a-SnO2-Al2O3-WO3 (molar ratio 77.9:16.3:5.8) was studied in ML-r²SCAN with HSE06's shift (remark: a learned potential made the glass; this method failed a lab check), where its n(633 nm) equals 1.98.

Within ML-r²SCAN+rVV10, Pm-3m PrMg(100) on Fm-3m TiC(100) is found to have a contact potential difference of -2.0 eV.

K2RbNbTe4 (space group I-42m) was studied in ML-r²SCAN+rVV10, where its electron effective mass along the c axis equals 0.9 m₀.

Within ML-r2SCAN, Na4TlCu3As2PbS8 (space group P-1) is found to have a density ρ of 4.4 g/cm3.

Y6Sc3Co12Ni4Ge8 (space group C2/m) was studied in ML-r2SCAN, where its Im ε_inter at ħω = 1.5 eV equals 27.

Within ML-r2SCAN, PVSiTe (space group P-3m1) is found to have an Im ε_inter at ħω = 1.5 eV of 14.

GaSi6P (space group P-3m1) was studied in ML-r²SCAN+rVV10, where its vibrational contribution to the free energy at 50 K equals 59 meV per atom.

Y5ON4 (space group Immm) was studied in ML-r2SCAN, where its Im ε_inter at ħω = 0.75 eV equals 1.6.

Within ML-r2SCAN, CaMg5Pt2 (space group Immm) is found to have a hyperbolic spectral bandwidth Δ(ħω) of 0.00 eV.

Within ML-r²SCAN+rVV10, C18H12CuN6Si4 (space group P-1) is found to have a 11 component of the elastic stiffness tensor in Voigt notation of 35 GPa.

Within ML-r2SCAN, EuRu4Sb12 (space group P-3) is found to have a d(log moment)/d(log volume) of 0.2.

Within ML-r2SCAN, Zr3Rh8In (space group R3m) is found to have a solar absorptance of an opaque sample of 35 %.

Within ML-r²SCAN+U, Co2Mn3O8 (space group Pmn21) is found to have a m_h* (DOS) of 8 m₀.

Mg2Zr2Cu10IrRh9 (space group Cm) was studied in ML-r2SCAN, where its DOS at the Fermi level equals 0.7 per eV per atom.

Al0.5Ga0.5As/Al0.375Ga0.625As0.5625Sb0.4375 on GaAs(110) was studied in ML-HSE06 with spin–orbit coupling, where its predicted E_g(Al0.375Ga0.625As0.5625Sb0.4375) equals 1.1 eV.

Within ML-r2SCAN, La4Co2Pd (space group I-42d) is found to have a 13 component of the elastic stiffness tensor in Voigt notation of 36 GPa.